| Crystal | Space group | Functional | Incompressibility [GPa] |
|---|---|---|---|
| MgSb4Se4 | R-3m | ML-r2SCAN+rVV10 | 35.2 |
| NaLiV₂Mo₂O₁₂ | Cm | ML-r2SCAN+rVV10 | 68 |